CaZn3Ge4O12 [R3, #146] by ML-r²SCAN => shear modulus G 75 GPa
YScCr6Se12 [P-4, #81] by ML-r²SCAN => shear modulus G 29 GPa
Li3CoF6 [Cmmm] by ML-r²SCAN => shear modulus G 35 GPa
IrPd3 [I4/mmm] by ML-r²SCAN => shear modulus G 80 GPa
SrMg2Au4 [Immm] by ML-r²SCAN => shear modulus G 24 GPa
Ga7Ni15Sn3Au15 [P2_1/m, #11] by ML-r²SCAN => shear modulus G 33 GPa
Nb4Al7Pd3Pt [P3m1, #156] by ML-r²SCAN => shear modulus G 84 GPa
Pt2HgPo3 [P-3m1, #164] by ML-r²SCAN => shear modulus G 19 GPa